ML estimates (not calculations)

We ran ML-r2SCAN+rVV10 on F-43m InSb(110) on P42/nmc HfO2(100) (remark: this method failed a lab check) and found that its work of separation (WoS) is 0.6 J/m2.
We ran ML-r2SCAN+rVV10 with HSE06 band edges on the hexagonal PtSb(101̄1)/trigonal AgScSe₂(0001) interface (remark: this method failed a lab check) and found that its Schottky barrier to the conduction band is 0.9 eV.
When the CaTiO₃(001) (orthorhombic perovskite type)/Ba(110) interface is calculated with ML-r2SCAN+rVV10 (remark: this method failed a lab check), the interfacial cleavage energy is 1.4 J/m2.
We ran ML-r²SCAN on PdV₄Fe₅ in P4/mmm and found that its formation energy per atom is 0.0 eV atom⁻¹.
We ran ML-r2SCAN+rVV10 with HSE06 band edges on Au on Zn's site in Zn5Te4S in Imm2 (in the growth that favours it most) (remark: further charges may be stable) and found that its formation energy with the Fermi level at midgap is 0.3 eV.
We ran ML-r²SCAN on melt-quenched amorphous P₅₆Ga₁₇Ta₁₉Mo₈ (remark: a learned potential made the glass; the modulus is about 15% above a fully relaxed glass's) and found that its E is 116 GPa.
We ran ML-r²SCAN on the (110) surface plane of ScHf₄C₄ in I4/m and found that its surface energy γ is 2.4 J/m2.
When P63/mmc Nb2GaC(0001) on P63/mmc MoSe2(0001) is calculated with ML-r2SCAN+rVV10 with HSE06 band edges (remark: this method failed a lab check), the Schottky barrier to the conduction band is 0.6 eV.